Predictions of a model fitted to DFT for real and hypothetical materials (not first-principles results).

With ML-r²SCAN, we obtain for La3FeCo2Si6 (space group Pmm2) an estimated electronic band gap of 0.00 eV. Calculations on a N<sub>S</sub> center in Pt<sub>31</sub>GeS<sub>32</sub> (space group Amm2) with ML-r²SCAN with HSE06 band edges (remark: further charges may be stable) yield an acceptor level (0/−) above E<sub>v</sub> of 0.26 eV. With ML-r²SCAN, we obtain for lithium sulfate (space group P4<sub>1</sub>) (for T = 300 K) a lattice thermal conductivity κ<sub>l</sub> in the absence of isotopic disorder of 2.64 W m-1 K-1. With ML-r²SCAN, we obtain for the aluminum iridium oxide AlIrO<sub>3</sub> (space group C2/m) a hole effective mass of 2.12 mₑ.